Y8Co3Si18NiP6 (Cmmm); ML-r²SCAN; atomization energy per atom 5.1 eV atom⁻¹
Ca3InP3 (P21/c); ML-r²SCAN; atomization energy per atom 3.8 eV atom⁻¹
Ba3 Ga6 O14 Si1 (Pmc21); ML-r²SCAN; atomization energy per atom 5.4 eV atom⁻¹
Cu1 Ga8 Y2 (Amm2); ML-r²SCAN; atomization energy per atom 3.5 eV atom⁻¹
Ag2 Mg1 Sn1 Te4 (I-42m); ML-r2SCAN+rVV10; atomization energy per atom 3.0 eV atom⁻¹
In1 Rh1 Ti1 Zn1 (F-43m); ML-r²SCAN; atomization energy per atom 3.9 eV atom⁻¹
Bi7 La1 Se12 (Fmm2); ML-r2SCAN+rVV10; atomization energy per atom 3.4 eV atom⁻¹
La5Sn3Pb2 (Cmce); ML-r2SCAN+rVV10; atomization energy per atom 4.6 eV atom⁻¹